Estimates from a network trained on simulations for possibly hypothetical materials:

When Cu$_4$Ga$_3$AlS$_8$ [P1] is calculated with ML-DFT (r2SCAN), the clamped-ion dielectric permittivity ε(∞) is 7.09.
We ran ML-hybrid DFT (HSE06) on CsPdGaF6 [Pnma] and found that its clamped-ion dielectric permittivity ε(∞) is 2.36.
We ran ML-DFT (r2SCAN) on SnGaF5 [P212121] and found that its high-frequency dielectric constant ε$_∞$ (r2SCAN) is 2.75.
We ran ML-hybrid DFT (HSE06) on KCa$_2$(HPO$_4$)(H$_2$PO$_4$)$_3$·2H$_2$O [P1] and found that its clamped-ion dielectric permittivity ε(∞) is 2.32.
We ran ML-hybrid DFT (HSE06) on Y$_2$Al$_2$GeS$_8$ [Cmc2$_1$] and found that its clamped-ion dielectric permittivity ε(∞) is 5.29.
When KAlSe2 [C2/c] is calculated with ML-hybrid DFT (HSE06), the clamped-ion dielectric permittivity ε(∞) is 4.00.
We ran ML-hybrid DFT (HSE06) on LiCaGaF$_6$ [P$\bar{1}$] and found that its clamped-ion dielectric permittivity ε(∞) is 2.01.
When KSnF$_3$ [Pnma] is calculated with ML-DFT (r2SCAN), the high-frequency dielectric constant ε$_∞$ (r2SCAN) is 2.64.